Machine-learning estimates, not calculations

When a TiSi2(010) (Cmcm)/tetragonal TaP(103) stack is calculated with ML-r²SCAN+rVV10, the work of separation per unit area is 2.92 J/m^2. When a hexagonal Nb3Te4(10-10)/tetragonal W2B(101) stack is calculated with ML-r²SCAN+rVV10, the work of separation per unit area is 2.45 J/m^2. We ran ML-r²SCAN+rVV10 on a hexagonal FeSn(20-21)/cubic Xe(110) stack (remark: this method failed a lab check: work of separation) and found that its work of separation per unit area is 0.2 J/m^2. We ran ML-r²SCAN+rVV10 on Tl(0001) bonded to rutile-type GeO2(101) (remark: this method failed a lab check: a work of adhesion's change between two substrates) and found that its interface separation energy is 0.84 J/m^2. When Pmmn Ag3Sn(001) on P63/mmc AuSn(0001) is calculated with ML-r²SCAN+rVV10, the work of separation per unit area is 1.83 J/m^2. When an orthorhombic Co2Si(101)/trirutile MgTa2O6(101) stack is calculated with ML-r²SCAN+rVV10 (remark: this method failed a lab check: work of separation), the work of separation per unit area is 1.36 J/m^2. When a cubic ZrN(100)/MoSi2-type OsAl2(101) stack is calculated with ML-r²SCAN+rVV10 (remark: this method failed a lab check: work of separation), the work of separation per unit area is 2.4 J/m^2. When a cubic Xe(110)/monoclinic ScTaO4(110) stack is calculated with ML-r²SCAN+rVV10, the work of separation per unit area is 0.19 J/m^2. We ran ML-r²SCAN+rVV10 on a trigonal Ni2In3(10-10)/trigonal HfTe2(0001) stack and found that its work of separation per unit area is 0.85 J/m^2. When a fcc Pd(111)/cubic ZnS(111)A stack is calculated with ML-r²SCAN+rVV10 (remark: this method failed a lab check: work of separation), the work of separation per unit area is 1.97 J/m^2. We ran ML-r²SCAN+rVV10 on a trigonal TiTe2(0001)/cubic Ge(110) stack (remark: this method failed a lab check: work of separation) and found that its work of separation per unit area is 0.51 J/m^2. When a γ′-Cu3Al(021)/cubic ScPt3(100) stack is calculated with ML-r²SCAN+rVV10, the work of separation per unit area is 3.75 J/m^2. When a tetragonal Cu2S(101)/cubic BaSnO3(100) stack is calculated with ML-r²SCAN+rVV10, the work of separation per unit area is 0.85 J/m^2. We ran ML-r²SCAN+rVV10 on a cubic LuS(100)/bcc W(110) stack and found that its work of separation per unit area is 2.42 J/m^2. When a bcc W(110)/hexagonal MoC(11-20) stack is calculated with ML-r²SCAN+rVV10, the work of separation per unit area is 5.26 J/m^2. When a D0a TaNi3(001)/cubic ScPt3(111) stack is calculated with ML-r²SCAN+rVV10, the work of separation per unit area is 4.21 J/m^2. We ran ML-r²SCAN+rVV10 on R-3 ZnPtF6(01-12) on F-43m BAs(110) and found that its work of separation per unit area is 1.06 J/m^2. When an orthorhombic RuB2(100)/tetragonal Sr3Ti2O7(001) stack is calculated with ML-r²SCAN+rVV10 (remark: this method failed a lab check: work of separation), the work of separation per unit area is 1.02 J/m^2. When P213 PdGa(100) on Pm-3m ScAl3(110) is calculated with ML-r²SCAN+rVV10, the work of separation per unit area is 2.41 J/m^2. When P42/mnm TaO2(100) on Pnma GeSe(100) is calculated with ML-r²SCAN+rVV10 (remark: this method failed a lab check: work of separation), the work of separation per unit area is 0.42 J/m^2. When an orthorhombic GeS(001)/rhombohedral RbTbSe2(0001) stack is calculated with ML-r²SCAN+rVV10, the work of separation per unit area is 0.29 J/m^2. We ran ML-r²SCAN+rVV10 on Sb(0001) bonded to TiO2-terminated SrTiO3(001) (remark: this method failed a lab check: a work of adhesion's change between two substrates) and found that its interface separation energy is 0.36 J/m^2. When a layered LiNbO2(0001)/cubic RbI(110) stack is calculated with ML-r²SCAN+rVV10, the work of separation per unit area is 0.42 J/m^2. We ran ML-r²SCAN+rVV10 on a fcc Au(111)/trigonal Ti3O(10-11) stack and found that its work of separation per unit area is 4.17 J/m^2.